At the ML model of a learned potential level, amorphous silicon tantalum lanthanum oxide (Si0.63Ta0.24La0.13O2.055) shows a density of 3.97 g/cm³.
According to an ML model of a learned potential, a-Te-As (6 at.% As, balance Te) has a density of 5.85 g/cm³.
According to an ML model of a learned potential, a-Te-Sb-Se-As (30 at.% Sb, 21 at.% Se and 10 at.% As, balance Te) has a density of 5.61 g/cm³.
At the ML model of a learned potential level, a-Ge-S (45 at.% S, balance Ge) shows a density of 3.71 g/cm³.